Machine-learning estimates, not calculations

[ML-estimated r²SCAN+rVV10] α-W(100) on cubic Li2AgSb(100) (remark: this method failed a lab check: work of separation): work per unit area to separate the interface into two free surfaces = 2.4 J/m²
[ML-estimated r²SCAN+rVV10] R-3 Ba2BiSbO6(01-12) on P63/mmc InGaO3(11-20): work per unit area to separate the interface into two free surfaces = 1.5 J/m²
[ML-estimated r²SCAN+rVV10] cubic CsPbF3(110) on tetragonal PbTiO3(100): work per unit area to separate the interface into two free surfaces = 1.3 J/m²
[ML-estimated r²SCAN+rVV10] Pd(111)/Al2O3(0001) (corundum structure) interface (remark: this method failed a lab check: a work of adhesion's change between two substrates): reversible work per unit area to separate the interface into two free surfaces = 1.3 J/m²
[ML-estimated r²SCAN+rVV10] Ni(001)/CaWO4(001) (scheelite structure) interface (remark: this method failed a lab check: a work of adhesion's change between two substrates): reversible work per unit area to separate the interface into two free surfaces = 1.2 J/m²
[ML-estimated r²SCAN+rVV10] cubic CoAl2O4(111) on hexagonal K3As(0001): work per unit area to separate the interface into two free surfaces = 1.6 J/m²
[ML-estimated r²SCAN+rVV10] α-W(111) on hexagonal MoN(10-11): work per unit area to separate the interface into two free surfaces = 4.1 J/m²